Estimated by a model fitted to DFT

1. Al (001)/MoN (101̄0) (δ-MoN structure) interface: surrogate r2SCAN+rVV10 (remark: this method has passed no lab check, and failed one on pairs that react) work of separation 2.36 J m-2